Machine-learning estimates, not calculations

Calculations on a Br–H defect pair (Br_O–H_i) in rutile SnO2 (space group P42/mnm, No. 136) with ML-estimated DFT-HSE06 yield an association energy (positive = bound) for neutral pair from neutral constituents of -0.28 eV. With ML-predicted DFT-HSE06, we obtain for an Ag–Be defect pair (Ag_Si–Be_i) in β-Si3N4 an association energy (positive = bound) for (Ag_Si-Be_i)[0] from Ag_Si[-2] + Be_i[+2] of 3.57 eV. Calculations on Li on Y's site next to interstitial H in cubic Y2O3 (space group Ia-3) with ML-predicted DFT-HSE06 yield an association energy (positive = bound) for (Li_Y-H_i)[-1] from Li_Y[-2] + H_i[+1] of 1.27 eV. Calculations on a S–Si defect pair (S_O–Si_Hf) in polar orthorhombic HfO2 (space group Pca21, No. 29) with ML-DFT-HSE06 yield an association energy (positive = bound) for (S_O-Si_Hf)[+2] from S_O[+2] + Si_Hf[0] of 2.17 eV. With ML-predicted DFT-HSE06, we obtain for an O–S defect pair (O_Ge–S_Ge) in zinc-blende SiGe (atomically ordered alloy) an association energy (positive = bound) for Fermi energy at mid-gap of 1.17 eV. With ML-DFT-HSE06, we obtain for As on Ge's site next to interstitial Na in diamond-cubic Ge (space group Fd-3m) an association energy (positive = bound) for (As_Ge-Na_i)[+2] from As_Ge[+1] + Na_i[+1] of -0.32 eV. Calculations on an Au–Lu defect pair (Au_Si–Lu_Si) in Si with ML-DFT-HSE06 yield an association energy (positive = bound) for (Au_Si-Lu_Si)[0] from Au_Si[0] + Lu_Si[0] of 1.75 eV. With surrogate DFT-HSE06, we obtain for Zn on Mo's site next to interstitial F in 2H-MoS2 (space group P63/mmc) an association energy (positive = bound) for neutral pair from neutral constituents of 0.6 eV. Calculations on a Sn–K defect pair (Sn_Al–K_i) in aluminum nitride (AlN) with ML-DFT-HSE06 yield an association energy (positive = bound) for neutral pair from neutral constituents of 2.3 eV. With ML-DFT-HSE06, we obtain for a Mn–Na defect pair (Mn_i–Na_i) in zinc oxide (ZnO) an association energy (positive = bound) for neutral pair from neutral constituents of 0.23 eV. Calculations on an In–vacancy defect pair (In_Hf–V_O) in hafnium zirconium oxide (HfZrO4) (space group Pc, No. 7) (atomically ordered alloy) with ML-estimated DFT-HSE06 yield an association energy (positive = bound) for (In_Hf-V_O)[-3] from In_Hf[-1] + V_O[-2] of 0.94 eV. Calculations on a Ti–Cu defect pair (Ti_Zr–Cu_i) in monoclinic ZrO2 with surrogate DFT-HSE06 yield an association energy (positive = bound) for (Ti_Zr-Cu_i)[-2] from Ti_Zr[-1] + Cu_i[-1] of 0.26 eV.